# Surrogate-model predictions (not simulated directly)

With ML-r²SCAN+rVV10 with HSE06 band edges, we obtain for a Rh(100)/LaAsTe(001) Schottky contact (remark: this method failed a lab check) a Schottky barrier Φn of 0.10 eV.